Machine-learning estimates for real and hypothetical materials (not simulated directly)

We ran ML-r²SCAN on rhombohedral Gd2MgSiO6 (R-3, #148) and found that its ΔHf is -3.39 eV per atom. When a-Co0.84Nb0.05B0.11 is calculated with ML-r²SCAN (remark: a learned potential made the glass), the formation energy per atom is 0.07 eV per atom. We ran ML-r²SCAN on orthorhombic Ga2Mg5Ag5 (Pmmm, #47) and found that its estimated electronic band gap is 0.00 eV. When Li on the Hg site (Li_Hg) in tetragonal AgHg2AlTe4 (I-4, #82) is calculated with ML-HSE (remark: further charges may be stable), the (0/-) CTL above the VBM is 0.03 eV. We ran ML-r2SCAN+rVV10 on rhombohedral ordered CaTe0.75S0.25 (R3m, #160) and found that its me* is 0.84 m_0. When rhombohedral Mg14Mn5B8 (R-3, #148) is calculated with ML-GGA-PBEsol, the intrinsic resistivity at 300 K is 48 μΩ cm. When the (11-21) surface of trigonal YNi12B6 (P31m, #157) is calculated with ML-r²SCAN, the vacuum work function is 4.62 eV. We ran ML-r2SCAN+rVV10 on monoclinic NaAg2ErCl8 (P2/m, #10) (remark: 4f levels left out) and found that its estimated electronic band gap is 0.18 eV. When amorphous W94Ti6 oxynitride with 23% N is calculated with ML-r2SCAN+rVV10 (remark: a learned potential made the glass), the formation energy per atom is -1.98 eV per atom. We ran ML-r2SCAN+rVV10 on the (100) surface of monoclinic Ga2Se3 (P2_1/c, #14) and found that its E_vac − E_VBM is 6.02 eV. When non-crystalline Ge0.36Te0.27Se0.37 is calculated with an ML model of a learned potential, the specific mass is 4.68 g cm⁻³. We ran ML-r²SCAN on crystalline MnZr/amorphous ZrO2 (remark: a learned potential made the glass) and found that its work of adhesion Wad for rigid separation is 4.07 J m-2. We ran ML-r2SCAN+rVV10 with HSE06 band edges on Sb(0001) on LaScO3(100) (orthorhombic perovskite structure) and found that its n-SBH is 3.17 eV. When cubic Ti3Ni12Al (Im-3m, #229) is calculated with ML-r2SCAN+rVV10, the estimated electronic band gap is 0.00 eV. When Co on the Zn site (Co_Zn) in kesterite Ag2ZnSnTe4 is calculated with ML-HSE (remark: further charges may be stable), the (0/-) CTL above the VBM is 0.89 eV. We ran ML-r2SCAN+rVV10 on Ba3TeSe2 (P-3m1) and found that its ΔHf is -2.31 eV per atom. When the (010) surface of orthorhombic Sm2Ni2Cd (Cmmm, #65) is calculated with ML-r²SCAN, the ΔE_OH* (r2SCAN) is -1.96 eV. We ran ML-r²SCAN on the (101) surface of orthorhombic ordered Sn2Mo0.25W0.75O4 (Pnma, #62) (from the bulk band edges) and found that its E_vac − E_VBM is 4.50 eV. We ran ML-r²SCAN on tetragonal HfTaRu2S2 (P-4m2, #115) and found that its compression modulus is 155 GPa. We ran ML-r²SCAN on monoclinic Mg2As2O7 (C2, #5) (remark: without LO-TO splitting) and found that its highest Γ-point phonon frequency is 936 cm^-1. We ran ML-r2SCAN and HSE06 on orthorhombic ordered Mg0.6Zn0.4O (Immm, #71) and found that its static k value is 13.6. When trigonal Cs2NaRhBr6 (P-3m1, #164) is calculated with ML-HSE, the estimated electronic band gap is 2.90 eV. We ran ML-r²SCAN on hexagonal Pu4V3Mn3I (P-6m2, #187) and found that its compression modulus is 55 GPa. We ran ML-r²SCAN on the (10-10) surface of La3ScV3 (R-3m) and found that its vacuum work function is 2.81 eV. We ran ML-r²SCAN on defect chalcopyrite ZnAl2Se4 and found that its isotopically pure average lattice thermal conductivity at 300 K (r2SCAN, BTE) is 9.5 W/m-K. We ran ML-r²SCAN on monoclinic Li13Ag3 (Cm, #8) and found that its Drude plasma energy ħΩ_p is 5.13 eV. When orthorhombic La2Bi2Zr3O12 (Fmm2, #42) is calculated with ML-r²SCAN, the electronic contribution to the dielectric constant is 5.03. We ran ML-DD-RSH-CAM with spin-orbit coupling on tetragonal RbNaZnSnTe4 (I-4, #82) and found that its estimated electronic band gap is 1.76 eV. When hexagonal Ti6SiSn2 (P-62m, #189) is calculated with ML-r²SCAN, the compression modulus is 121 GPa. We ran ML-HSE06 with spin–orbit coupling on In0.0625Al0.875Ga0.0625N/In0.0625Al0.9375N on GaN(0001) (remark: this method failed a lab check) and found that its valence band offset ΔEv (positive if lower in the second layer) is 0.02 eV. We ran ML-r²SCAN on Hf2CoPd (Pmmm) and found that its intrinsic resistivity at 300 K is 31.8 μΩ cm. When the (131) surface of Sc2Te2S (C2/m) (from the bulk band edges) is calculated with ML-HSE, the E_vac − E_VBM is 5.21 eV.